ML estimates for real and hypothetical materials (not calculations):

ML-r2SCAN predicts that rhombohedral Ba<sub>24</sub>GeTa<sub>15</sub>O<sub>64</sub> [No. 160] has a cohesive energy of 6.58 eV/atom.
ML-r2SCAN predicts that rhombohedral BaGe<sub>2</sub>S<sub>5</sub> [No. 167] has a cohesive energy of 4.02 eV/atom.
ML-r2SCAN+rVV10 gives rhombohedral CsAgCeBr<sub>6</sub> [No. 148] a cohesive energy of 3.47 eV/atom.
ML-r2SCAN gives orthorhombic MoPt<sub>2</sub>GeSi<sub>2</sub> [No. 26] a cohesive energy of 5.60 eV/atom.